ML estimates for known or invented materials (not simulated directly).

hexagonal ZnCo2 [P6/mmm, hexagonal]
functional: ML-r²SCAN
interband ε2 (2 eV): 18